BaAg2SnS4 (space group P3121), (10-12) surface; ML-DFT-r2SCAN; surface energy: 0.45 J/m2
Sr17Te43S40 glass; ML-r²SCAN+rVV10 (remark: a learned potential made the glass); formation energy: -0.43 eV/atom
Tl4V3Ir4O21 (space group Amm2); ML-DFT-r2SCAN; phonon-limited resistivity at 300 K: 84 μΩ cm
glassy Si–La–O (27.9 at.% Si, 6.5 at.% La and 65.6 at.% O); ML-r²SCAN+rVV10 (remark: a learned potential made the glass); density: 3.13 g/cm³
K3Cu3Th2S7 (space group Cmcm), (001) surface; ML-DFT-r2SCAN; ionization energy: 3.89 eV
Ru3As (space group P4/nmm), (210) surface; ML-DFT-PBEsol; work function: 4.77 eV
NiMnCl6 (space group P-31c); ML-r²SCAN+U+rVV10; hole mass: 5.7 m_e
Pb2Zr3S8 (space group C2/m); ML-DFT-r2SCAN; shear modulus: 19.2 GPa
Y3ReO7 (space group C2221), O vacancy; ML-r²SCAN with HSE06 band edges (remark: further charges may be stable); transition level above valence band (+1/0): 1.36 eV
LaIr4Ge3P9 (space group R3); ML-DFT-r2SCAN; energy of formation: -0.68 eV/atom
glassy SiS (atomic ratio Si:S = 51:49); ML-DFT-r2SCAN (remark: a learned potential made the glass); static dielectric constant: 7.01
Cu6TiWTe8 (space group F-43m), antimony on the tellurium site (SbTe); ML-DD-RSH-CAM (remark: further charges may be stable); transition level above valence band (0/-1): 0.21 eV
GaAs1−xPx (x = 0.25)/AlSb heterojunction (substrate: GaAs(001)); ML-HSE06+SOC (remark: this method failed a lab check); hole barrier from the first layer into the second: -0.76 eV
InxAl1−xSb (x = 0.0625)/ZnTe heterojunction (substrate: AlP0.25Sb0.75(001)); ML-HSE06+SOC (remark: this method failed a lab check); electron barrier from the first layer into the second: 0.27 eV
KMnScS3 (space group Cm), at 300 K; ML-DFT-r2SCAN; isotopically pure lattice thermal conductivity: 2.16 W/(m K)
glassy Si–Al–O–N (22.3 at.% Si, 19.8 at.% Al, 24.9 at.% O and 33 at.% N); ML-DFT-r2SCAN (remark: a learned potential made the glass); static dielectric constant: 8.5
glassy Si–Ti–Ta–O–N (22.4 at.% Si, 11.6 at.% Ti, 2.2 at.% Ta, 44.7 at.% O and 19.2 at.% N); ML-DFT-r2SCAN (remark: a learned potential made the glass); formation energy: -2.31 eV/atom
Co5NiIr6 (space group Immm); ML-DFT-r2SCAN; estimated band gap: 0.00 eV
YGaO3 (space group Pnma), osmium on the oxygen site (OsO); ML-r²SCAN with HSE06 band edges (remark: further charges may be stable); transition level above valence band (0/-1): 3.75 eV
a-HfO2 with a Sc3Mg metal gate; ML-DFT-r2SCAN (remark: a learned potential made the glass; this method failed a lab check); effective work function: 3.32 eV
InxAl1−xAs (x = 0.3125)/In0.0625Al0.9375As0.625P0.375 heterojunction (substrate: Si(001)); ML-HSE06+SOC (remark: this method failed a lab check); hole barrier from the first layer into the second: 0.47 eV
LiPd(10-11) deposited on AgSbF6(100); ML-r²SCAN+rVV10 (remark: this method failed a lab check); work of separation: 2.43 J/m²
a-ZrO2 with a TiLa metal gate, interfacial oxygen 4.5 nm⁻²; ML-DFT-r2SCAN (remark: a learned potential made the glass); unrelaxed work of separation: 4.05 J/m²
LaPd3 on ZnO(10-10); ML-DFT-r2SCAN; interface energy: -0.77 J/m²
CaSnF6 (space group R-3), S on F's site; ML-r²SCAN with HSE06 band edges (remark: further charges may be stable); transition level above valence band (+1/0): 3.66 eV
BaSm2PdO5 (space group Pnma); ML-DD-r²SCANH with spin-orbit coupling (remark: 4f levels left out); estimated band gap: 4.24 eV
Sc16InNi7Ir7Pd (space group Cmcm); ML-DFT-r2SCAN; estimated band gap: 0.00 eV
Ta6Cr6CN (space group Fd-3m); ML-DFT-r2SCAN; estimated band gap: 0.00 eV
Sr4OF6 (space group P63mc); ML-DFT-r2SCAN; estimated band gap: 4.72 eV
Ca4Sb2Se (space group I-42d); ML-r²SCAN+rVV10; mean electron mass: 1.19 m_e
crystalline Pd3Ir on amorphous Al2O3; ML-DFT-r2SCAN (remark: a learned potential made the glass); unrelaxed work of separation: 1.11 J/m²
glassy Si–Sr–Al–O (30.3 at.% Si, 2.4 at.% Sr, 1.7 at.% Al and 65.6 at.% O); ML-DFT-r2SCAN (remark: a learned potential made the glass); static dielectric constant: 4.68